Approximate values from a learned model for materials that may not exist (not first-principles results)

We ran ML-r2SCAN+rVV10 on Bi$_5$Y$_{12}$Ba$_6$As$_{14}$P$_3$ in P2/m, No. 10 and found that its compression modulus is 58 GPa. When BeHgSe$_2$ in P4$_1$2$_1$2, No. 92 is calculated with ML-r2SCAN+rVV10, the modulus of rigidity (G) is 23.9 GPa. When Ni-site Cd in Ni$_2$Si$_2$SbAs$_3$ in C2, No. 5 is calculated with ML-DD-RSH-CAM (remark: further charges may be stable), the acceptor level (0/−1) above E$_v$ is 0.48 eV. We ran ML-r²SCAN on AlSi$_2$C$_4$P in I$\bar{4}$2m, No. 121 (remark: without LO-TO splitting) and found that its highest phonon wavenumber at q = 0 (without LO–TO splitting) is 961 cm^-1.